Surrogate-model predictions

alpha-Al2O3 (space group R-3c), nearest-neighbor pair of a S_O substitution and carbon substituting for oxygen by surrogate HSE06 => energy gain upon C_O(-1) + S_O(0) → C_O–S_O(-1) 0.48 eV